All values below are estimates from a machine-learned model of what the named method would give, not calculations or measurements. Some random noise has been added.

When an extra Hf atom between lattice sites at the interface between Lu₃Si₅ and Ge(001) (remark: an idealized interface) is treated with ML-estimated r2SCAN, the segregation energy (minimum dopant energy over interface sites minus its energy within the semiconductor) is about -3.5 eV.
Estimated dopant segregation energy for S on the Ge sublattice at the interface that Ge(001) forms with Rh₂Sn (remark: an idealized interface) (ML-estimated r2SCAN): -2.01 eV.
Turning to interstitial Na in the interfacial region of ScNi₂Ga/Si(111) (remark: an idealized interface), the ML-estimated r2SCAN segregation energy (best interface site versus semiconductor bulk, negative values favour pile-up) amounts to about -0.9 eV.
With the ML-estimated r2SCAN functional, the dopant segregation energy (best interface site relative to the semiconductor interior, negative if the interface is preferred) for the W interstitial at the buried interface of FeCo₂Si-covered Si(110) (remark: an idealized interface) works out to -3.1 eV.
With exchange and correlation described by ML-estimated r2SCAN, the dopant segregation energy (best interface site relative to the semiconductor interior, negative if the interface is preferred) for Pt on Si(001) with a single Pt interstitial at the interface (remark: an idealized interface) is about -2.2 eV.
Evaluating the segregation energy per atom (most stable interface position minus a position inside the semiconductor) for an interstitial Sc atom at the SiGe(001) face beneath a layer of a-Al₀.₉Mg₀.₁O₁.₄₅ (remark: an idealized interface; a learned potential made the glass) with ML-estimated r2SCAN gives about -3.8 eV.
In ML-estimated r2SCAN, the bulk-to-interface transfer energy (dopant energy at the best interface site minus that in the semiconductor) associated with an extra Mo atom between lattice sites in the interfacial region of Cd/Ge(001) (remark: an idealized interface) is -1.5 eV.
Result for an interstitial Co atom at the interface of a-La₂O₃ on Si(001) (remark: an idealized interface; a learned potential made the glass), ML-estimated r2SCAN level, best-site segregation energy (interface minus semiconductor interior): about 0.43 eV.
Q: What is the ML-estimated r2SCAN segregation energy (best interface site versus semiconductor bulk, negative values favour pile-up) for the Ag interstitial at the interface that Si₃Ge(001) forms with a-Ta₀.₈B₀.₂O₂.₃ (remark: an idealized interface; a learned potential made the glass)? A: -1.07 eV.
The short answer is that the ML-estimated r2SCAN interfacial segregation energy for the WSi₂/SiGe(110) heterointerface hosting a single Cl interstitial (remark: an idealized interface) is -2.4 eV.
For the Nb₃Ge (A15)/Si(001) heterointerface hosting one C atom in an interstitial position (remark: an idealized interface), we find the ML-estimated r2SCAN minimum segregation energy (interface minus semiconductor interior, at the most favourable site) to be -2.2 eV.
What does ML-estimated r2SCAN give for the segregation energy (dopant energy at the best interface site minus that inside the semiconductor) of a single Fe interstitial at the buried interface of Pd (fcc)-covered Si(001) (remark: an idealized interface)? -1.9 eV.
ML-estimated r2SCAN predicts the dopant segregation energy (positive if the dopant prefers the semiconductor interior to every interface site) for Ga on a host lattice site at an interface site in the BeAu/Si(001) stack (remark: an idealized interface) to be about -0.77 eV.
According to ML-estimated r2SCAN, the segregation energy (energy change on moving the dopant from inside the semiconductor to its most stable interface site) for a single Au interstitial at the Si(111) face beneath a layer of Ni₃Sn₄ (relaxed from COD 2106093) (remark: an idealized interface) equals -2.64 eV.
